Neural-network predictions for known or invented materials (not simulated directly)

According to ML-DFT (r2SCAN), Dy2H21C19S2N7O15 (space group P21/c) (at 300 K) has a kL (no isotope scattering) of 1.28 W/(m·K).
According to ML-DFT (r2SCAN), BiCl4Cu (space group I41/a) has an optical dielectric constant calculated with r2SCAN of 5.18.